Estimates for ideal, clean interfaces

{"formula": "TaIr3(111) deposited on AlPO4(0001)", "xc": "ML-estimated r2SCAN+rVV10", "remark": "this method failed a lab check: work of separation", "work of separation [J m⁻²]": 1.94}
{"formula": "Hf5Si3(10-10) deposited on GaP(110)", "xc": "ML-estimated r2SCAN+rVV10", "remark": "this method failed a lab check: work of separation", "work of separation [J m⁻²]": 2.71}